- AuGa/BeTe(110) Schottky junction: ML-r2SCAN with HSE06 band edges (remark: this method failed a lab check) electron barrier 1.7 eV
- CdCu₂SiSeS₃ (Cm), N-for-S substitution, optimal growth conditions for forming the defect: ML-r2SCAN with HSE06 band edges (remark: further charges may be stable) formation energy with Fermi level in mid gap 2.4 eV
- W (Pm-3n), dilute Ag solute: ML-r2SCAN meta-GGA heat of solution from its element 2.4 eV
- TiSi₂O₆ (C2/c), (001)-oriented surface: ML-r2SCAN meta-GGA surface energy 1.2 J/m²
- Mo₂C(110)–Co(0001) interface: ML-r2SCAN+rVV10 (remark: this method failed a lab check) work of separation 4.1 J/m²
- LuBe2FeO5 (Cm): ML-evGW0 predicted band gap 3.7 eV
- PtGe(001) (Pnma)/NaInS₂(10-14) (R-3m): ML-r2SCAN+rVV10 with HSE06 band edges (remark: this method failed a lab check) electron barrier 0.6 eV
- Mg₂₃La₆As (Fm-3m): ML-r2SCAN meta-GGA predicted band gap 0.0 eV
- olivine-type Ca₂GeS₄: ML-r2SCAN, averaged at 300 K, over all directions mean hole mass 1.8 mₑ
- RhSn₂/β-Ga₂O₃(100) Schottky junction: ML-r2SCAN meta-GGA interface energy 1.3 J/m²
- CdAs2O6 (P63/mcm): ML-r2SCAN meta-GGA electronic permittivity 3.7
- ScY₃O₆ (R-3): ML-DFT (PBEsol) (remark: without LO-TO splitting) highest zone-center phonon frequency 625 cm⁻¹
- Zr4CoIr (I422): ML-r2SCAN meta-GGA shear modulus 29 GPa
- C₁₀H₉BrClNO₂ (P2₁): ML-r2SCAN+rVV10 mean electron effective mass 6 electron masses
- Na4GeO4 (P-1), C on O's site: ML-r2SCAN with HSE06 band edges (remark: further charges may be stable) transition level above valence band (+1/0) 2.8 eV
- Zn₀.₃₇₅Cd₀.₆₂₅Se/In₀.₅₆₂₅Al₀.₄₃₇₅As heterojunction, pseudomorphic on InP(001): ML-HSE06 + SOC (remark: this method failed a lab check) hole barrier from the first layer into the second -0.6 eV